Estimates, from a fitted model

For each compound: ML-estimated band gap [eV]; ML-estimated bulk modulus B [GPa]
CsAg5O3 [P42/mnm, No. 136]: 1.68, 43.4
NbBi4ClO7.76Li0.24: 2.83, 63
Sr4MgGe2N6: 2.56, 94
AsGd2I3O11: 4.09, 61
K2LiS6H3Se3: 2.41, 15.7
Al0.06Ga1.94SnGeS6: 2.15, 30.2
Ba2MnSi2S6O: 3.58, 47.0
Cs2MnCl4 (dicesium manganese tetrachloride): 5.08, 18.0
Rb3SbO8 [I-42m, No. 121]: 3.82, 31.2
Li4.94K0.06TlO4: 3.21, 76
CsCu2TeSe6: 1.32, 24.1
Ba2GeBi4S10: 1.58, 35.7
SrAlAgTe3: 1.63, 34.6
Zn0.11Mn0.89Ga2Se4 [I-4, No. 82]: 2.56, 44.2
KAl0.05Au0.95I4O12: 2.63, 29.9
CdH3C4O2N3: 3.61, 17.6
Cd0.55Zn0.45O: 2.85, 139
LaGa0.5Cr0.5O3: 2.91, 176
SrFeSeO [Pnma, No. 62]: 1.58, 62
Ga0.94Al0.06As0.28Sb0.72: 0.78, 61
AgGaSiS4: 3.44, 45.2
Na0.57K0.43Ag2PS4: 2.87, 43.8
KB5CdO9: 3.94, 47.1
TbH5C6Br2N2O: 3.34, 15.4
As0.98P0.02: 0.66, 36.2
Ag2ZnGeTe3.8S0.2: 0.85, 42.5
MgAl4NiO8: 4.36, 209
Lu0.1Ho0.9VO4: 3.75, 138
FeAg0.8Li0.2Se2: 0.56, 41.6
BaMn0.75Zn0.25AsF: 1.15, 52
Bi0.64Sm1.36Se2.73S0.27: 0.87, 61
Ba3GeSb2S8: 1.96, 32.4